According to ML-r2SCAN+rVV10, double-layer LaGeI (remark: this method failed a lab check) has a work of separation W_sep of 0.230 J/m^2. According to ML-r2SCAN+rVV10, two-layer CrI3 (bulk space group 12) (remark: this method failed a lab check) has a work of separation W_sep of 0.212 J/m^2. At the ML-r2SCAN+rVV10 level, double-layer Ta2Pt3Te5 (remark: this method failed a lab check) shows a work of separation W_sep of 0.369 J/m^2. According to ML-r2SCAN+rVV10, double-layer InOCl (remark: this method failed a lab check) has a work of separation W_sep of 0.211 J/m^2. At the ML-r2SCAN+rVV10 level, double-layer Fe2Te5 (remark: this method failed a lab check) shows a work of separation W_sep of 0.424 J/m^2. At the ML-r2SCAN+rVV10 level, double-layer NbCdTe5 (remark: this method failed a lab check) shows a work of separation W_sep of 0.353 J/m^2. According to ML-r2SCAN+rVV10, double-layer AuBr (remark: this method failed a lab check) has a work of separation W_sep of 0.255 J/m^2. According to ML-r2SCAN+rVV10, bilayer Ca3Cu2O4Br2 (remark: this method failed a lab check) has a work of separation W_sep of 0.301 J/m^2.